glassy aluminum-germanium-arsenic-selenium (6 at.% Al, 10 at.% Ge, 25 at.% As and 59 at.% Se) by ML-r²SCAN+D3 (remark: a learned potential made the glass) => formation energy per atom (ΔEf) -0.17 eV atom⁻¹
glassy germanium-tellurium-selenium (15 at.% Ge, 10 at.% Te and 75 at.% Se) by ML-r²SCAN+D3 (remark: a learned potential made the glass) => formation energy per atom (ΔEf) -0.03 eV atom⁻¹
glassy Al20.9La8.2Ta5.6Si2.6O62.8 by ML-r2SCAN (remark: a learned potential made the glass) => formation energy per atom (ΔEf) -3.26 eV atom⁻¹
a-La–Si–Ta–O–N (17 at.% La, 15 at.% Si, 6.6 at.% Ta, 40.6 at.% O and 20.9 at.% N) by ML-r2SCAN (remark: a learned potential made the glass) => formation energy per atom (ΔEf) -2.63 eV atom⁻¹
amorphous P24Si31Se31Te14 by ML-r²SCAN+D3 (remark: a learned potential made the glass) => formation energy per atom (ΔEf) -0.17 eV atom⁻¹
amorphous Ge24Ga4Te72 by ML-r²SCAN+D3 (remark: a learned potential made the glass) => formation energy per atom (ΔEf) 0.04 eV atom⁻¹
glassy Si27Sr9.5O63.5 by ML-r2SCAN (remark: a learned potential made the glass) => formation energy per atom (ΔEf) -3.03 eV atom⁻¹
glassy Al19Ge17.5O63.5 by ML-r2SCAN (remark: a learned potential made the glass) => formation energy per atom (ΔEf) -2.60 eV atom⁻¹
glassy gallium-magnesium-tellurium (25 at.% Ga, 10 at.% Mg and 65 at.% Te) by ML-r²SCAN+D3 (remark: a learned potential made the glass) => formation energy per atom (ΔEf) -0.30 eV atom⁻¹
amorphous Si60Sc29Y11 oxynitride with 6% N by ML-r2SCAN (remark: a learned potential made the glass) => formation energy per atom (ΔEf) -3.09 eV atom⁻¹
glassy arsenic-selenium-sulfur (10 at.% As, 21 at.% Se and 69 at.% S) by ML-r²SCAN+D3 (remark: a learned potential made the glass) => formation energy per atom (ΔEf) 0.04 eV atom⁻¹
glassy Si20.1Al15.8O64 by ML-r2SCAN (remark: a learned potential made the glass) => formation energy per atom (ΔEf) -2.98 eV atom⁻¹
amorphous Ti55Si45 oxide by ML-r2SCAN (remark: a learned potential made the glass) => formation energy per atom (ΔEf) -2.94 eV atom⁻¹
glassy silicon-arsenic-sulfur (12 at.% Si, 3 at.% As and 85 at.% S) by ML-r²SCAN+D3 (remark: a learned potential made the glass) => formation energy per atom (ΔEf) -0.19 eV atom⁻¹
glassy Al20.2Si14.3Ti2.2O63.3 by ML-r2SCAN (remark: a learned potential made the glass) => formation energy per atom (ΔEf) -3.03 eV atom⁻¹
glassy Si18.1Ta13.1O68.8 by ML-r2SCAN (remark: a learned potential made the glass) => formation energy per atom (ΔEf) -2.92 eV atom⁻¹
glassy Si15.2Sr14.8Ta7.1O62.9 by ML-r2SCAN (remark: a learned potential made the glass) => formation energy per atom (ΔEf) -3.13 eV atom⁻¹
glassy Al22Si8.6Y5.1Ta3.5O48.6N12.1 by ML-r2SCAN (remark: a learned potential made the glass) => formation energy per atom (ΔEf) -2.73 eV atom⁻¹
glassy gallium-sulfur (24 at.% Ga and 76 at.% S) by ML-r²SCAN+D3 (remark: a learned potential made the glass) => formation energy per atom (ΔEf) -0.29 eV atom⁻¹
glassy gallium-germanium-arsenic-tellurium-sulfur (9 at.% Ga, 18 at.% Ge, 24 at.% As, 9 at.% Te and 40 at.% S) by ML-r²SCAN+D3 (remark: a learned potential made the glass) => formation energy per atom (ΔEf) -0.19 eV atom⁻¹
glassy antimony-sulfur (33 at.% Sb and 67 at.% S) by ML-r²SCAN+D3 (remark: a learned potential made the glass) => formation energy per atom (ΔEf) -0.15 eV atom⁻¹
amorphous La59Si41 oxide by ML-r2SCAN (remark: a learned potential made the glass) => formation energy per atom (ΔEf) -3.44 eV atom⁻¹
glassy silicon-antimony-tellurium-selenium (6 at.% Si, 14 at.% Sb, 42 at.% Te and 38 at.% Se) by ML-r²SCAN+D3 (remark: a learned potential made the glass) => formation energy per atom (ΔEf) -0.06 eV atom⁻¹
glassy Si23.9Y6.7Al4.6O64.8 by ML-r2SCAN (remark: a learned potential made the glass) => formation energy per atom (ΔEf) -3.10 eV atom⁻¹
glassy silicon-antimony-tellurium-selenium (10 at.% Si, 28 at.% Sb, 44 at.% Te and 18 at.% Se) by ML-r²SCAN+D3 (remark: a learned potential made the glass) => formation energy per atom (ΔEf) -0.08 eV atom⁻¹
glassy gallium-germanium-antimony-sulfur (9 at.% Ga, 29 at.% Ge, 15 at.% Sb and 47 at.% S) by ML-r²SCAN+D3 (remark: a learned potential made the glass) => formation energy per atom (ΔEf) -0.23 eV atom⁻¹
glassy silicon-arsenic-selenium (7 at.% Si, 51 at.% As and 42 at.% Se) by ML-r²SCAN+D3 (remark: a learned potential made the glass) => formation energy per atom (ΔEf) -0.05 eV atom⁻¹
glassy germanium-tellurium-selenium (31 at.% Ge, 17 at.% Te and 52 at.% Se) by ML-r²SCAN+D3 (remark: a learned potential made the glass) => formation energy per atom (ΔEf) -0.12 eV atom⁻¹
glassy Sc19.6Si14.7Sr6.5O46.7N12.4 by ML-r2SCAN (remark: a learned potential made the glass) => formation energy per atom (ΔEf) -2.93 eV atom⁻¹
glassy Al21.3Sc7.2Si6.9Ti2.7O61.9 by ML-r2SCAN (remark: a learned potential made the glass) => formation energy per atom (ΔEf) -3.19 eV atom⁻¹
amorphous Ta49Ge36Al15 oxynitride with 38% N by ML-r2SCAN (remark: a learned potential made the glass) => formation energy per atom (ΔEf) -1.94 eV atom⁻¹
glassy Si22.4Al10.3La2.8O64.5 by ML-r2SCAN (remark: a learned potential made the glass) => formation energy per atom (ΔEf) -3.03 eV atom⁻¹